Surrogate-model predictions

According to surrogate r2SCAN+rVV10, TiN(001) deposited on SrMoO4(112) (remark: this method failed a lab check: a work of adhesion's change between two substrates) has a work of separation of 0.75 J/m².